Estimates for ideal, clean interfaces

1. monoclinic ZnV₂O₆ (101̄)/tetragonal Ca₂ZnN₂ (001): surrogate r2SCAN+rVV10 work of separation W_sep 1.15 J m⁻²
2. Pm-3m TiRe(110) on Fm-3m Th(111): surrogate r2SCAN+rVV10 work of separation W_sep 3.76 J m⁻²
3. hexagonal PtSb (101̄0)/fcc Rh (100): surrogate r2SCAN+rVV10 work of separation W_sep 2.85 J m⁻²
4. P63/mmc Co(0001) on R-3m CaCN2(01-12): surrogate r2SCAN+rVV10 (remark: this method failed a lab check: work of separation) work of separation W_sep 0.73 J m⁻²
5. tetragonal Nb₄O₅ (100)/B2 VTc (110): surrogate r2SCAN+rVV10 work of separation W_sep 3.93 J m⁻²
6. Cmmm Ta5B6(010) on Fm-3m Fe3Al(110): surrogate r2SCAN+rVV10 work of separation W_sep 5.7 J m⁻²
7. D022 NbGa₃ (001)/δ-Ni₂Si (001): surrogate r2SCAN+rVV10 work of separation W_sep 3.29 J m⁻²
8. monoclinic MoO₂ (010)/1:2 ordered perovskite Ba₃MgNb₂O₉ (0001): surrogate r2SCAN+rVV10 (remark: this method failed a lab check: work of separation) work of separation W_sep 1.2 J m⁻²